Surrogate-model predictions

When a CoGe(100) [C2/m]/Er<sub>2</sub>O<sub>2</sub>Se(0001) [P-3m1] junction is calculated with surrogate r2SCAN+rVV10 (remark: this method failed a lab check: work of separation), the work of separation per unit area is 1.15 J m-2.

When Fm-3m LuN(100) on P63mc CdS(10-10) is calculated with surrogate r2SCAN+rVV10, the work of separation per unit area is 0.83 J m-2.

When Pm-3m Pd3Sn(111) on P-3m1 MgBr2(0001) is calculated with surrogate r2SCAN+rVV10 (remark: this method failed a lab check: work of separation), the work of separation per unit area is 0.38 J m-2.

We ran surrogate r2SCAN+rVV10 on an YB<sub>2</sub>(11-20) [P6/mmm]/TiO<sub>2</sub>(101) [P4<sub>2</sub>/mnm] junction (remark: this method failed a lab check: work of separation) and found that its work of separation per unit area is 1.45 J m-2.